Machine-learning estimates, not calculations

Crystal, Theory, Remark, Result
orthorhombic Nb2C (100) on orthorhombic SrSn (001), ML-r2SCAN+rVV10, -, separation work 2.03 J m-2
L12 NbIr3 (110) on hexagonal Ti2AlC (0001), ML-r2SCAN+rVV10, -, separation work 6.17 J m-2
fcc Pt (100) on tetragonal Ta2Ni (211), ML-r2SCAN+rVV10, -, separation work 6.66 J m-2
bcc Cs (100) on hexagonal GaN (10-10), ML-r2SCAN+rVV10, this method failed a lab check: work of separation, separation work 0.83 J m-2
Sn (100) on top of rock salt-type NaF (110), ML-r2SCAN+rVV10, this method failed a lab check: a work of adhesion's change between two substrates, ideal work of separation (W_sep) 0.37 J m-2
Fe (110) on top of Zr-terminated 211 MAX-type Zr2SnC (0001), ML-r2SCAN+rVV10, "this method has passed no lab check, and failed one on pairs that react", ideal work of separation (W_sep) 4.4 J m-2
cubic Fe (111) on cubic InP (111)A, ML-r2SCAN+rVV10, this method failed a lab check: work of separation, separation work 2.93 J m-2
tetragonal MnIr (110) on rock-salt InTe (100), ML-r2SCAN+rVV10, -, separation work 2.12 J m-2
orthorhombic Pd2B (101) on orthorhombic CaNb2O4 (010), ML-r2SCAN+rVV10, this method failed a lab check: work of separation, separation work 1.62 J m-2
hexagonal Nb2AlC (0001) on B2 PrMg (111), ML-r2SCAN+rVV10, -, separation work 2.89 J m-2
hexagonal WB2 (10-12) on hexagonal Pt2B (0001), ML-r2SCAN+rVV10, -, separation work 3.63 J m-2
trigonal SiTe2 (0001) on cubic Sc3InN (100), ML-r2SCAN+rVV10, -, separation work 2.71 J m-2